β-AlIn0.5Ga0.5O3/β-Al0.5In0.25Ga1.25O3 on β-Ga2O3(010)
functional: an ML model of a dielectric-dependent hybrid + spin-orbit coupling
remark: this method failed a lab check
electron barrier from the first layer into the second: 0.19 eV

Sr0.5Pb0.5GeO3/Na0.5Ag0.5NbO3 on SrTiO3(001)
functional: an ML model of a dielectric-dependent hybrid + spin-orbit coupling
remark: this method failed a lab check
electron barrier from the first layer into the second: 1.03 eV